These calculated values have been blurred a little, so none is exact.

Our approximate r2SCAN estimate of the lowest energy found relative to the nearest pair (charge 0, 3.96 Å apart) for the strontium–vacancy complex (Sr_Zr–V_O) in baddeleyite (ZrO2) is 0.99 eV.
The short answer is that the approximate r2SCAN lowest energy found relative to the nearest pair (charge 0, 4.23 Å apart) for the nitrogen–silicon complex (N_O–Si_Al) in theta-Al2O3 is about 0.9 eV.
The approximate r2SCAN result for the lowest energy found relative to the nearest pair (charge 0, 3.08 Å apart) of the calcium–oxygen complex (Ca_Al–O_N) in wurtzite AlN is about 1.26 eV.
The approximate r2SCAN data give the lowest energy found relative to the nearest pair (charge +2, 5.23 Å apart) for F on O's site next to Ge on Y's site in cubic Y2O3 (Ia-3) as about 0.48 eV.
The lowest energy found relative to the nearest pair (charge +2, 4.01 Å apart) that approximate r2SCAN assigns to the bismuth–phosphorus complex (Bi_Ge–P_Ge) in diamond-cubic Ge is about 0.11 eV.
